Properties predicted by machine learning for materials that may not exist

1. Lu3Hf on a HfO2 substrate: ML-DFT-r2SCAN (remark: a learned potential made the glass) work of separation W_sep without relaxation 4.14 J/m²
2. TaN(11-20) [P-62m] on CuGaTe2(110): ML-r²SCAN+rVV10 with HSE06 band edges (remark: this method failed a lab check) ΦBn 0.95 eV
3. monoclinic lithium metaborate, V_O migration, ion charge: -2, path: the easiest: ML-r²SCAN on a learned potential's paths migration barrier 0.82 eV
4. CdBiS2I in Pnma: ML-DFT-r2SCAN formation energy -0.61 eV/atom